Surrogate-model predictions for real and hypothetical materials (not calculations):

* amorphous SiO2/HfO2 interface modified by an oxide layer of 75 at.% La and 25 at.% Sc on a cation basis: ML-r²SCAN (remark: a learned potential made the glass; this method failed a lab check; the HfO2 is largely crystalline) ΔV_th -0.540 V
* amorphous SiO2/HfO2 interface modified by an oxide layer of 75 at.% Tl and 25 at.% Tc on a cation basis: ML-r²SCAN (remark: a learned potential made the glass; this method failed a lab check; the HfO2 is largely crystalline) ΔV_th -0.952 V
* amorphous SiO2/HfO2 with an oxide layer of 75% La and 25% Sr: ML-r²SCAN (remark: a learned potential made the glass; this method failed a lab check; the HfO2 is largely crystalline) ΔV_th -0.815 V
* amorphous SiO2/HfO2 interface modified by an oxide layer of 75 at.% Na and 25 at.% Eu on a cation basis: ML-r²SCAN (remark: a learned potential made the glass; this method failed a lab check; the HfO2 is largely crystalline) ΔV_th -1.346 V